At the ML-DFT-r2SCAN level, the (100) facet of Sb5GaSi2Se8 [P1, #1] shows a γ_surf of 0.13 J/m².